Predictions of a model fitted to DFT.

## Ti$_{2}$PoO$_{6}$ (space group P$\bar{1}$)
ML-HSE results
predicted band gap: 3.71 eV

## Ba$_{5}$V$_{3}$O$_{12}$F (space group P6$_{3}$/m)
ML-HSE results
predicted band gap: 5.76 eV

## RaCu$_{2}$BiSb (radium copper bismuth antimonide) (space group P4/nmm)
ML-HSE results
predicted band gap: 0.00 eV

## Yb$_{2}$GaAsO$_{6}$ (space group C2/m)
ML-HSE results
predicted band gap: 0.07 eV

## Pb2Y2O7 (space group Fd-3m)
ML-HSE results
predicted band gap: 2.42 eV

## Y$_{3}$InSe$_{6}$ (yttrium indium selenide) (space group Pnnm)
ML-HSE results
predicted band gap: 1.35 eV

## Y$_{2}$PNO$_{8}$ (space group P2$_{1}$/c)
ML-DD-RSH-CAM results
predicted band gap: 7.60 eV

## GeNb$_{2}$O$_{7}$ (space group Pnna)
ML-HSE results
predicted band gap: 4.06 eV